Ti10Te3O9 [P6/mmm] was studied in ML-r2SCAN meta-GGA, where its ε_2 at 1.25 eV excluding the intraband (Drude) term equals 25.2.
Fe4CoRhW2 [P6/mmm] was studied in ML-r2SCAN meta-GGA, where its ε_2 at 1.25 eV excluding the intraband (Drude) term equals 42.7.
Within ML-r2SCAN meta-GGA, Pd4Co3Al [I4/mmm] is found to have an ε_2 at 1.25 eV excluding the intraband (Drude) term of 33.8.
La8GaB7H10 [Imm2] was studied in ML-r2SCAN+rVV10, where its ε_2 at 1.25 eV excluding the intraband (Drude) term equals 16.3.
La2Be7ZnGa3 [P-4m2] was studied in ML-r2SCAN meta-GGA, where its ε_2 at 1.25 eV excluding the intraband (Drude) term equals 24.4.
N3Au5 [Cmcm] was studied in ML-r2SCAN meta-GGA, where its ε_2 at 1.25 eV excluding the intraband (Drude) term equals 12.9.
Within ML-r2SCAN meta-GGA, MgHfBi [P4/nmm] is found to have an ε_2 at 1.25 eV excluding the intraband (Drude) term of 8.5.
Within ML-r2SCAN meta-GGA, Ca4Sc11Sb2Ru4Rh4 [Pm] is found to have an ε_2 at 1.25 eV excluding the intraband (Drude) term of 26.5.